formula, symmetry, system, method, E_vac − E_VBM [eV]
Sr2TaO5, Pnma, "(110) surface, from the bulk band edges", ML-HSE06, 6.55
NiP2S6Sn (01-12), R3, from the bulk band edges, ML-r2SCAN+rVV10, 5.83
BaH8OsSn2 (001), P42/mmc, from the bulk band edges, ML-r²SCAN, 4.30
O2Pa2S2Se (0001), R-3m, from the bulk band edges, ML-r2SCAN+rVV10, 6.50
AsLaO4 (001), P21/c, from the bulk band edges, ML-HSE06, 8.57
As2Ba2Na2P2Zn3 (010), Ibam, from the bulk band edges, ML-r2SCAN+rVV10, 3.02
AlGaLi2S4 (102), I-4, from the bulk band edges, ML-r²SCAN, 6.80
F5PdRb (11-1), C2/c, from the bulk band edges, ML-HSE06, 9.13
BiLuTe3 (111), C2/c, from the bulk band edges, ML-HSE06, 5.26
CaO13Sn6 (001), Fddd, from the bulk band edges, ML-r²SCAN, 7.49
Al2MoO6 (101), P42/mnm, from the bulk band edges, ML-HSE06, 7.70
MnO3V (0001), R-3, from the bulk band edges, ML-HSE06, 4.68
AlHO2 (20-1), Cm, from the bulk band edges, ML-HSE06, 8.52
As2Mg2MnO8 (011), P21/c, from the bulk band edges, ML-r2SCAN+U, 6.85
Sr2Al2O5, Pbam, "(100) surface, from the bulk band edges", ML-r²SCAN, 4.86
Ba2GeO2S2 (10-1), P21/m, from the bulk band edges, ML-HSE06, 4.98